Calculated results with some random noise added

The Al_Hf-Ta_Hf complex in HfZrO4 (Pc) (an ordered alloy) was studied in approximate HSE06 (remark: some electrons of Al_Hf–Ta_Hf(-4) may be the host's own; Al_Hf–Ta_Hf(-4) may not be converged; some electrons of Ta_Hf(-3) may be the host's own), where its complex binding energy, Al_Hf(-1) + Ta_Hf(-3) → Al_Hf–Ta_Hf(-4) equals -0.18 eV.
Within approximate HSE06, the nearest-neighbour configuration of substitutional Zn on the Ga site and the N-on-O substitution in beta-Ga2O3 (C2/m) (remark: N_O–Zn_Ga(+6) is lower with its parts further apart; N_O–Zn_Ga(+6) may not be converged) is found to have a defect-pair binding energy for N_O(+4) + Zn_Ga(+1) + h⁺ → N_O–Zn_Ga(+6) of 1.21 eV.
A single B atom replacing C and F on the C sublattice side by side in 4H-SiC was studied in approximate HSE06, where its binding energy in the neutral charge state equals 3.5 eV.
Within approximate HSE06, C at a N site beside C in place of one N atom in bulk hexagonal BN is found to have a binding energy of the +1 complex of -0.02 eV.
Within approximate HSE06, one C atom in place of a host Al atom immediately neighbouring the C-on-Al substitution in α-Al2O3 is found to have a binding energy (positive if they attract) (C_Al(+1) + C_Al(+2) → C_Al–C_Al(+3)) of 1.43 eV.
Within approximate HSE06, the Be-on-Ga substitution directly beside the Li-on-Ga substitution in wurtzite GaN (P63mc) (remark: the host may rearrange around Be_Ga–Li_Ga(0)) is found to have a binding energy in the neutral charge state of 1.24 eV.